Output of a DFT surrogate for known or invented materials (not calculations)

[ML-r2SCAN+rVV10] tantalum tetratelluride (TaTe₄) [#125]: cohesive energy with spin-orbit coupling = 3.6 eV/atom
[ML-DFT-HSE06] Na₂In₂GeS₆ [#43]: refractive index = 2.1